# Values estimated by a neural network for known or invented materials (not simulated directly)

H1 K3 Mo1 O1 S4 (space group Pmn2₁) by ML-r²SCAN+rVV10 (remark: without LO-TO splitting) -> highest zone-center phonon frequency 2849 cm-1
K4Mn3Ge3P8O28 (space group P-1) by ML-r²SCAN+U (remark: without LO-TO splitting) -> highest zone-center phonon frequency 1269 cm-1